At the ML-r²SCAN+rVV10 level, hexagonal Ti (10-10)/hexagonal NiAs (10-11), coincidence cell 4 shows a shortest distance across of 2.39 Å.
According to ML-r²SCAN+rVV10, orthorhombic CuTe (001)/trigonal Cs2PtC2 (10-10) has a shortest distance across of 3.71 Å.
According to ML-r²SCAN+rVV10, MAX-phase Zr2InN (0001)/hexagonal NiAs (10-10) has a shortest distance across of 2.57 Å.
At the ML-r²SCAN+rVV10 level, hexagonal MoC (10-11)/orthorhombic Sr2Nb2O7 (010) shows a shortest distance across of 2.05 Å.
According to ML-r²SCAN+rVV10, trigonal PtSe2 (0001)/trigonal MgBr2 (0001) has a shortest distance across of 3.63 Å.
According to ML-r²SCAN+rVV10, bcc Na (110)/trigonal SrZn2P2 (0001), coincidence cell 2 has a shortest distance across of 2.88 Å.
At the ML-r²SCAN+rVV10 level, tetragonal Ba2CaWO6 (110)/cubic InP (100) shows a shortest distance across of 2.09 Å.
According to ML-r²SCAN+rVV10, Pnnm PtGe2(110) on Pnma BaI2(001) has a shortest distance across of 2.84 Å.
At the ML-r²SCAN+rVV10 level, Pnma Ni2Si(001) on P21/c MoO2(10-1) shows a shortest distance across of 1.65 Å.
At the ML-r²SCAN+rVV10 level, cubic SnTe (111)/cubic Si (100) shows a shortest distance across of 2.56 Å.
According to ML-r²SCAN+rVV10, orthorhombic SrHfO3 (001)/hexagonal Cr2AlC (10-10) has a shortest distance across of 1.83 Å.
At the ML-r²SCAN+rVV10 level, cubic NiAl (111)/monoclinic Al2O3 (100) shows a shortest distance across of 1.98 Å.